Calculated results with some random noise added

| formula | space group | system | functional | remark | result |
|---|---|---|---|---|---|
| α-alumina | R-3c, #167 | La–Cu complex (La_Al–Cu_i) | approximate hybrid DFT (HSE06) | La_Al–Cu_i(+2) is lower with its parts further apart | (2+/+) charge transition level below the CBM 4.9 eV |
| HZO (HfZrO4) | Pc, #7 | Sc–Ta complex (Sc_Hf–Ta_Hf), compositionally ordered alloy | approximate hybrid DFT (HSE06) | - | (0/−) charge transition level below the CBM 0.84 eV |
| ZrSiO4 | I41/amd | La on Zr's site next to interstitial H | approximate hybrid DFT (HSE06) | - | (2+/0) charge transition level below the CBM 6.42 eV |
| o-hafnium oxide | Pca2_1, #29 | Sc–Ta complex (Sc_Hf–Ta_Hf) | approximate hybrid DFT (HSE06) | some electrons of Sc_Hf–Ta_Hf(-4) may be the host's own | (2−/4−) charge transition level below the CBM 0.58 eV |
| zinc-blende GaAs | F-43m | Cu on Ga's site next to interstitial H | approximate hybrid DFT (HSE06) | - | (0/−) charge transition level below the CBM 1.3 eV |
| alpha-quartz germanium dioxide | - | Hf–vacancy complex (Hf_Ge–V_Ge) | approximate hybrid DFT (HSE06) | the host may rearrange around Hf_Ge–v_Ge(+2); the host may rearrange around Hf_Ge–v_Ge(+1); a lower state of Hf_Ge–v_Ge(+2) may be missing | (2+/+) charge transition level below the CBM 5.46 eV |
| IGZO (InGaZnO4) | P2/m, #10 | N–W complex (N_O–W_In), compositionally ordered alloy | approximate hybrid DFT (HSE06) | N_O–W_In(+5) is lower with its parts further apart; the host may rearrange around N_O–W_In(+5); N_O–W_In(+5) may not be converged | (5+/2+) charge transition level below the CBM 2.1 eV |
| β-Ga2O3 | C2/m | Li on Ga's site next to Ti on Ga's site | approximate hybrid DFT (HSE06) | - | (2+/+) charge transition level below the CBM 4.14 eV |
| wurtzite ZnO | P63mc | Li on Zn's site next to Sn on Zn's site | approximate hybrid DFT (HSE06) | at or just beyond a band edge in HSE06 | donor ionization energy (+/0) -0.17 eV |
| 2H-WS2 | P63/mmc | Nb on W's site next to a vacancy of W | approximate hybrid DFT (HSE06) | Nb_W–v_W(-3) may not be converged | (2−/3−) charge transition level below the CBM -0.08 eV |
| silicon-I | - | Al–Pt complex (Al_Si–Pt_Si) | approximate hybrid DFT (HSE06) | - | donor ionization energy (+/0) 0.81 eV |